Machine-learning estimates, not calculations

cubic YH₂(110)/cubic LaCd(100) interface by surrogate r2SCAN+rVV10 -> work of separation 1.47 J/m²